Machine-learning estimates, not calculations

compound  method  remark  result
rock-salt GdSb(100) grown on hexagonal Mg(10-10)  ML-predicted r2SCAN+rVV10  -  interface separation energy 1.3 J m⁻²
Fm-3m Cu(111) on Pm-3n Mo3Ge(111)  ML-predicted r2SCAN+rVV10  -  interface separation energy 3.4 J m⁻²
cubic DyH2(110) grown on cubic KCl(110)  ML-predicted r2SCAN+rVV10  this method failed a lab check: work of separation  interface separation energy 0.4 J m⁻²
CsCl-type TmTl(110) grown on rhombohedral MnTiO3(0001)  ML-predicted r2SCAN+rVV10  this method failed a lab check: work of separation  interface separation energy 2 J m⁻²
R-3m Sb(0001) on Pm-3m PrCd(110)  ML-predicted r2SCAN+rVV10  -  interface separation energy 1.2 J m⁻²
cubic V3Sn(111) grown on cubic K2SnCl6(111)  ML-predicted r2SCAN+rVV10  this method failed a lab check: work of separation  interface separation energy 1.9 J m⁻²
cubic ScPt(110) grown on cubic Ir(111)  ML-predicted r2SCAN+rVV10  -  interface separation energy 4.1 J m⁻²
I4/mmm NbPd3(112) on Fm-3m PbF2(111)  ML-predicted r2SCAN+rVV10  this method failed a lab check: work of separation  interface separation energy 1.2 J m⁻²
rock-salt NdTe(100) grown on tetragonal NbAs(001)  ML-predicted r2SCAN+rVV10  -  interface separation energy 2.2 J m⁻²
cubic Ca(100) grown on bcc W(100)  ML-predicted r2SCAN+rVV10  -  interface separation energy 2 J m⁻²
RuAl(110)/SiO2(111) (α-cristobalite type) stack  ML-predicted r2SCAN+rVV10  this method failed a lab check: a work of adhesion's change between two substrates  work of interfacial separation per unit area 1 J m⁻²
hexagonal NiSb(0001) grown on MAX-phase Zr2InN(0001)  ML-predicted r2SCAN+rVV10  -  interface separation energy 4.5 J m⁻²